compound; symmetry; method; remark; predicted energy band gap [eV]
BaDy2Hf4S12; C2/m, no. 12; ML-r2SCANh; 4f levels left out; 2.63